Surrogate-model predictions

{"formula": "ZnO", "case": "interstitial B atom with charge -1, wurtzite", "xc": "ML-predicted r2SCAN", "migration barrier [eV]": 1.33}
{"formula": "h-BN", "case": "Al_B-Li_B pair", "xc": "ML-predicted HSE06", "binding energy (attraction positive) for Al_B(0) + Li_B(0) → Al_B–Li_B(0) [eV]": 1.2}